ML-r2SCAN with HSE06 band edges gives antisite Cu on the Cs sublattice in As6Cs6Cu3In2Rb3 [Cm] (in the growth that favours it most) (remark: further charges may be stable) an E_form (E_F at midgap) of 1.21 eV.